Calculated results with some random noise added

Si on Hf's site next to Si on Hf's site in m-HfO2 was studied in approximate HSE06 (remark: some electrons of Si_Hf–Si_Hf(-4) may be the host's own; Si_Hf–Si_Hf(-4) may not be converged), where its -2/-4 level relative to the VBM equals 5.51 eV.